Predictions of a model fitted to DFT for real and hypothetical materials:

According to ML-r2SCAN and r2SCAN+rVV10, CoSbS3 (space group Pmna) has an ε(0) of 31.1. At the ML-DFT-r2SCAN level, monoclinic K2Zn2ZrS5 (space group C2/m, monoclinic) shows an ε(0) of 23.7. At the ML-DFT-r2SCAN level, orthorhombic Ba2YInS5 (space group Cmc2_1, orthorhombic) shows an ε(0) of 13.3. According to ML-r2SCAN+rVV10, hexagonal Lu2ZnSe4 (space group P6_3mc, hexagonal) has an ε(0) of 13.4. At the ML-DFT-r2SCAN level, cubic Gd4TaAsO10 (space group I-43m, cubic) shows an ε(0) of 22.0. According to ML-r2SCANh, monoclinic Rb2W3O10 (space group C2/c, monoclinic) has an ε(0) of 10.9. According to ML-PBE0, orthorhombic La6Ce12Hf4Th2O45 (space group Cmc2_1, orthorhombic) has an ε(0) of 26.1. According to ML-DFT-r2SCAN, rhombohedral Li3RhTe3Se (space group R3m, rhombohedral) has an ε(0) of 16.6.